Machine-learning estimates for materials that may not exist:

ML-r²SCAN run on TaV2Mo (P4/mmm, No. 123) finished: product of resistivity and mean free path = 6.1 ×10⁻¹⁶ Ω m²
ML-r²SCAN+rVV10 run on BaCa2LaSn2Se7 (Pmc21, No. 26) finished: product of resistivity and mean free path = 78 ×10⁻¹⁶ Ω m²
ML-r²SCAN run on FeRhIr (I4mm) finished: product of resistivity and mean free path = 9 ×10⁻¹⁶ Ω m²
ML-r²SCAN run on Pt5V (C2/m, No. 12) finished: product of resistivity and mean free path = 10 ×10⁻¹⁶ Ω m²
ML-r²SCAN run on SrLa2Zr2Sc4In (Cmmm) finished: product of resistivity and mean free path = 26 ×10⁻¹⁶ Ω m²
ML-r²SCAN run on Cs2RhTe3O12 (R-3m, No. 166) finished: product of resistivity and mean free path = 100 ×10⁻¹⁶ Ω m²
ML-r²SCAN run on SrPdTe2Ge (Imm2, No. 44) finished: product of resistivity and mean free path = 47 ×10⁻¹⁶ Ω m²
ML-r²SCAN run on Mn6V2CN (P4/mmm, No. 123) finished: product of resistivity and mean free path = 16 ×10⁻¹⁶ Ω m²
ML-r²SCAN run on TbNiGa4 (Cmcm) finished: product of resistivity and mean free path = 17 ×10⁻¹⁶ Ω m²
ML-r²SCAN run on CaNiSn (P63/mmc) finished: product of resistivity and mean free path = 13 ×10⁻¹⁶ Ω m²
ML-r²SCAN run on CaP5 (Immm, No. 71) finished: product of resistivity and mean free path = 30 ×10⁻¹⁶ Ω m²
ML-r²SCAN+rVV10 run on B2ZrNb2S6 (R32, No. 155) finished: product of resistivity and mean free path = 75 ×10⁻¹⁶ Ω m²